Output of a DFT surrogate for possibly hypothetical materials.

Compound; Theory; Remark; Dielectric constant κ (static)
amorphous Si89Ta11 oxynitride with 50% N; ML-r2SCAN; a learned potential made the glass; 7.5
amorphous P58In42 oxide; ML-r2SCAN; a learned potential made the glass; 8.2